All values below are estimates from a machine-learned model of what the named method would give, not calculations or measurements. Some random noise has been added.

For the relaxed separation work (lower of the values for leaving the impurity on the film or on the substrate) for a film of NiAl (110) on rutile-type MgF2 (110) with Si at a coverage of 3/4 ML at the interface (remark: this method failed a lab check: a work of adhesion's change between two substrates), the ML-r2SCAN+rVV10 value is about 0.6 J/m^2.
If ML-r2SCAN+rVV10 is used for Ru (0001) bonded to β-YF3-type YF3 (001) with B impurities at 8.0e14 cm⁻² in between (remark: this method failed a lab check: a work of adhesion's change between two substrates), the resulting relaxed work of separation (cost per unit area of detaching the film, with the impurity on the more favourable face) is 1.4 J/m^2.
Question: For Cd (0001) on ZrO2 (111) (baddeleyite type) with 11.5 atoms of Cl per square nanometre where the two meet (remark: not checked against measurements), what is the relaxed film-substrate work of separation in ML-DFT-r2SCAN? Answer: about 0.3 J/m^2.
Turning to Pd (111) deposited over Mg at an areal density of 5.7 nm^-2 on CrB-type VB (111) (remark: not checked against measurements), the ML-DFT-r2SCAN relaxed separation work amounts to 2.75 J/m^2.
ML-r2SCAN+rVV10 relaxed work of separation for the In (101)/sinoite-type Si2N2O (010) interface with 7.0e14 atoms/cm² of Cl (remark: this method failed its lab check): 0.92 J/m^2.
The ML-r2SCAN+rVV10 work of adhesion (energy per area to part the interface into relaxed surfaces, leaving the impurity where the energy is lower) for an interface holding 2.4 atoms of Ti per square nanometre between W (110) and rock salt-type NaF (001) (remark: this method failed a lab check: a work of adhesion's change between two substrates) is 0.7 J/m^2.
In ML-r2SCAN+rVV10, the relaxed separation work (lower of the values for leaving the impurity on the film or on the substrate) associated with CrB-type NbB (111) covered first with B at a dose of 1.1e15 cm^-2 and then with RuAl (110) (remark: this method has passed no lab check, and failed one on pairs that react) is 4.2 J/m^2.
In the ML-DFT-r2SCAN description of Mo (110) on rock salt-type KCl (001) with 9.8 C atoms per square nanometre trapped beneath the film (remark: not checked against measurements), the relaxed separation work is 0.15 J/m^2.
Estimated interfacial work of separation for an interface holding H at a dose of 5.8e14 cm^-2 between TiN (001) and TiSi2 (111) (C49 type) (remark: this method has passed no lab check, and failed one on pairs that react) (ML-r2SCAN+rVV10): about 1.03 J/m^2.
For a film of Pd (111) on delafossite-type PdCoO2 (01-12) with 8.7e14 O atoms per square centimetre at the interface (remark: not checked against measurements), ML-DFT-r2SCAN gives the interfacial work of separation as 1.15 J/m^2.
In the case of Sn (100) deposited over O at a dose of 3.1e14 cm^-2 on Ti-terminated 312 MAX-type Ti3SiC2 (0001) (remark: not checked against measurements), the relaxed film-substrate work of separation from ML-DFT-r2SCAN is 1.9 J/m^2.
With ML-r2SCAN+rVV10, the work of separation after relaxation for a layer of TiN (001) on a substrate of caesium chloride-type RuSi (110) with a sheet density of 5.6e14 Mn atoms per cm² sandwiched between them (remark: this method has passed no lab check, and failed one on pairs that react) is 2.8 J/m^2.
The table lists the ML-DFT-r2SCAN interfacial work of separation (both surfaces relaxed, impurity retained by the one that binds it more strongly) for Mo (110) on rhombohedral perovskite-type LaAlO3 (10-14) with C at 7.4 atoms per nm² trapped beneath the film (remark: not checked against measurements) as 1.2 J/m^2.
